Approximate values: calculated results with some random noise added.

This section concerns scandium in hexagonal close-packed cobalt at 850 K, whose free energy of segregation to grain boundaries in approximate r2SCAN meta-GGA is about -0.4 eV.
As for mercury in silver at 650 K, the free energy of segregation to grain boundaries with approximate r2SCAN meta-GGA comes out at about -0.2 eV.
In this work, the free energy of segregation to grain boundaries for barium in gold at 550 K at the approximate r2SCAN meta-GGA level is -1.57 eV.
The short answer is that the approximate r2SCAN meta-GGA free energy of segregation to grain boundaries for potassium in nickel at 750 K is about -1.86 eV.
We report the approximate r2SCAN meta-GGA free energy of segregation to grain boundaries for Se in Au at 850 K as -0.5 eV.
For antimony in hexagonal close-packed cobalt at 600 K, the free energy of segregation to grain boundaries expected from approximate r2SCAN meta-GGA is about -0.28 eV.
The free energy of segregation to grain boundaries for silver in platinum at 500 K, according to approximate r2SCAN meta-GGA, is -0.25 eV.
For tin in aluminum at 600 K, approximate r2SCAN meta-GGA gives the free energy of segregation to grain boundaries as about -0.6 eV.
For zinc in molybdenum at 500 K, the approximate r2SCAN meta-GGA free energy of segregation to grain boundaries is -0.55 eV.
At the approximate r2SCAN meta-GGA level, the free energy of segregation to grain boundaries for oxygen in rhodium at 500 K is -1.1 eV.
Checked the approximate r2SCAN meta-GGA free energy of segregation to grain boundaries for oxygen in palladium at 750 K and got -0.5 eV.
For osmium in copper at 550 K, the free energy of segregation to grain boundaries at the approximate r2SCAN meta-GGA level of theory is about -0.1 eV.
Here the free energy of segregation to grain boundaries for yttrium in molybdenum at 550 K is given by approximate r2SCAN meta-GGA as -1.63 eV.
For the free energy of segregation to grain boundaries for cadmium in titanium at 900 K, the approximate r2SCAN meta-GGA value is about 0.0 eV.
The free energy of segregation to grain boundaries obtained with approximate r2SCAN meta-GGA for gallium in aluminum at 450 K is about -0.44 eV.
The approximate r2SCAN meta-GGA prediction for the free energy of segregation to grain boundaries of silver in cobalt at 900 K is -0.60 eV.
At the approximate r2SCAN meta-GGA level, the free energy of segregation to grain boundaries for carbon in aluminum at 850 K is about -0.40 eV.
System: aluminum in tungsten at 400 K; functional: approximate r2SCAN meta-GGA; free energy of segregation to grain boundaries: -0.48 eV.
